Properties predicted by machine learning for possibly hypothetical materials (not calculations)

Formula; Space group; Theory; Mean sound speed [km/s]
La2ZnSn6; Amm2; ML-r2SCAN; 2.5
Sr2Te2Bi; P4/mbm; ML-r²SCAN+rVV10; 1.9
Ga2NbCo5B2; Pmmm; ML-r2SCAN; 4.0
CaTaO3; Pnma; ML-r2SCAN; 3.7